Learned estimates of DFT results (not first-principles results)

a-LaTaO$_x$ (La:Ta = 84:16)
functional: ML-r²SCAN+rVV10
remark: a learned potential made the glass
formation energy: -3.63 eV per atom